# Learned estimates of DFT results for possibly hypothetical materials

an ML model of a dielectric-dependent hybrid with spin–orbit coupling run on β-Al1.5Ga0.5O3/β-Ga2O3 on β-Al1.5In0.25Ga0.25O3(010) (remark: this method failed a lab check) finished: valence band step from β-Ga₂O₃ to β-Al₁.₅Ga₀.₅O₃ = -0.14 eV
ML-r2SCAN with HSE06 band edges run on ScAs on Ge(111) (remark: this method failed a lab check) finished: Schottky barrier height for electrons = 0.33 eV
an ML model of a learned potential run on a-Ti₀.₅₆Si₀.₂₆Mg₀.₁₈O₁.₈₂ finished: mass density = 3.52 g cm⁻³
ML-r2SCAN+rVV10 run on Cd₆Te₅S (Cm, #8) finished: predicted energy band gap = 1.05 eV
ML-r2SCAN+rVV10 run on MgAl(SO₄)₂Br·14H₂O (P-1, #2) finished: E_form = -1.29 eV atom⁻¹
ML-r2SCAN+rVV10 run on amorphous Ge83Si14Sn3 oxide (remark: a learned potential made the glass) finished: Young modulus = 46.5 GPa
ML-r2SCAN+rVV10 run on LiAc3Te3Se2 (P-1), neutral Te vacancy, Te-rich finished: energy of formation = 3.87 eV
ML-DFT (r2SCAN) run on CeAu₄Ag₂ (101) surface (I4/mmm, #139) finished: vacuum work function = 4.47 eV
ML-r2SCAN+rVV10 run on a-Se₀.₈₉As₀.₀₈Te₀.₀₃ (remark: a learned potential made the glass) finished: Young modulus = 12.1 GPa
ML-DFT (r2SCAN) run on Nb₃Mn₂Rh (10-10) surface (P-3m1, #164) finished: vacuum work function = 3.91 eV
ML-DFT (r2SCAN) run on Ba3CaU2O9 (P-3m1), (10-13) surface finished: valence band maximum below the vacuum level = 2.76 eV
ML-r2SCAN and r2SCAN+rVV10 run on Mg6VZn3Se9S (C2) finished: static εr = 7.4
ML-hybrid DFT (HSE06) run on BaGa2Si2O8 (C2/c), N on O's site (remark: further charges may be stable) finished: (1+/0) thermodynamic transition level above the valence band edge = 1.40 eV
ML-r2SCAN with HSE06 band edges run on K₂RuF₆ (P-3m1, #164), V_K center, defect formation energy minimized over growth conditions (remark: further charges may be stable) finished: defect formation energy E^f for a mid-gap Fermi level = 0.49 eV
ML-DFT (r2SCAN) run on Fe6Co3Cu4Hg8 (R3m) finished: bulk modulus = 99 GPa
ML-DFT (r2SCAN) run on La₁₁Ga₅O₂₄ (P-4m2, #115) finished: hole effective mass = 5.7 mₑ
ML-DFT (r2SCAN) run on Ti4AgFe3 (P4/mmm), (104) surface finished: vacuum work function = 4.32 eV
ML-r2SCAN on a learned potential's paths run on Ca₁₂InAg₅ (Immm, #71), migration of the Ca vacancy, path: the easiest finished: migration barrier Em = 0.43 eV
ML-DFT (r2SCAN) run on MgCdCr4Se8 (F-43m) finished: rigidity modulus = 27.7 GPa
ML-r2SCAN+rVV10 run on C10H8Cl2KP2 (Pna21) finished: bulk modulus = 11.4 GPa
ML-HSE06 with spin–orbit coupling run on GaAs₀.₅Sb₀.₅/GaAs₀.₈₁₂₅Sb₀.₁₈₇₅ heterostructure on a (001) InP substrate (remark: this method failed a lab check) finished: conduction band step from GaAs₀.₅Sb₀.₅ to GaAs₀.₈₁₂₅Sb₀.₁₈₇₅ = -0.24 eV
ML-DFT (r2SCAN) run on Sc₆Zr₂O (C2/m, #12) finished: E_form = -0.67 eV atom⁻¹
ML-DFT (r2SCAN) run on Sb₂TeS₂ (R-3m, #166) finished: hole effective mass = 0.53 mₑ
ML-DFT (r2SCAN) run on Ni₂Sn₃ (P-3m1, #164) finished: room-temperature resistivity = 11.4 μΩ-cm